Estimates for ideal, clean interfaces

compound & theory & remark & work of separation [J/m²] \\
\hline
cubic Li2Se (111) with a fcc Ni (110) overlayer & surrogate r2SCAN+rVV10 & this method failed a lab check: work of separation & 1.16 \\
α2-Ti3Al (0001) with a L12 ThRh3 (110) overlayer & surrogate r2SCAN+rVV10 & - & 5.18 \\
Pm-3m ZrIr3(100) on I4/mmm Bi2O2Se(112) & surrogate r2SCAN+rVV10 & this method failed a lab check: work of separation & 2.43 \\
orthorhombic PdGe (011) with a bcc Ta (110) overlayer & surrogate r2SCAN+rVV10 & - & 3.46 \\
trigonal La2O3 (0001) with an α-Bi2Ti4O11 (201) overlayer & surrogate r2SCAN+rVV10 & - & 1.3 \\
trigonal IrGe4 (10-11) with a tetragonal ZrH2 (101) overlayer & surrogate r2SCAN+rVV10 & - & 1.87 \\
cubic SrZrO3 (110) with a monoclinic As2Se3 (010) overlayer & surrogate r2SCAN+rVV10 & - & 0.56 \\
tetragonal NbPd3 (001) with a cubic LaRh2 (100) overlayer & surrogate r2SCAN+rVV10 & - & 4.5 \\
hexagonal FeSn (10-10) with an orthorhombic IrGe (001) overlayer & surrogate r2SCAN+rVV10 & - & 2.45 \\
tetragonal BiOF (001) with a monoclinic Ni3Sn4 (100) overlayer & surrogate r2SCAN+rVV10 & this method failed a lab check: work of separation & 0.78 \\
Li (110) on Mg-terminated MgB2 (0001) (aluminium diboride type) & surrogate r2SCAN+rVV10 & this method has passed no lab check, and failed one on pairs that react & 1.37 \\
cubic LaMg (111) with a L12 HfIr3 (111) overlayer & surrogate r2SCAN+rVV10 & - & 3.77 \\
pyrite-type PdAs2 (100) with a bcc V (100) overlayer & surrogate r2SCAN+rVV10 & - & 3.98 \\
triclinic HfZrO4 (001) [baddeleyite (001)] with an orthorhombic antiperovskite Ba3GeO (010) overlayer & surrogate r2SCAN+rVV10 & - & 1.6 \\
Li (110) on LaGaO3 (010) (orthorhombic perovskite type) & surrogate r2SCAN+rVV10 & this method failed a lab check: a work of adhesion's change between two substrates & 3.24 \\
P-4m2 Ga2AsP(100) [zincblende (110)] on P-3m1 SrZn2P2(0001) & surrogate r2SCAN+rVV10 & - & 0.68 \\